Surrogate-model predictions for materials that may not exist (not calculations).

Compound & Functional & Conduction offset (film less substrate) [eV] \\
\hline
orthorhombic BaTiO$_3$(100) deposited on trigonal SiO$_2$(10$\bar{1}$1), coincidence cell 2 & ML-r2SCAN+rVV10 with HSE06 band edges & -2.6 \\
La$_2$SiO$_5$(100) deposited on SrHfO$_3$(010) & ML-r2SCAN+rVV10 with HSE06 band edges & 0.3 \\